Estimated by a model fitted to DFT

VH2 (110) [Fm-3m]/CeO2 (111) [Fm-3m]
functional: ML-estimated r2SCAN+rVV10
remark: this method failed a lab check: work of separation
work of separation: 1.96 J/m^2

Hf (0001)–V2C (111) interface
functional: ML-estimated r2SCAN+rVV10
remark: this method has passed no lab check, and failed one on pairs that react
work of separation: 4.23 J/m^2

Pm-3m FeCo(110) on C2/m CoGe(110)
functional: ML-estimated r2SCAN+rVV10
work of separation: 3.82 J/m^2

R-3m TlBiS2(0001) on P-62m CaAgAs(10-10)
functional: ML-estimated r2SCAN+rVV10
work of separation: 1.06 J/m^2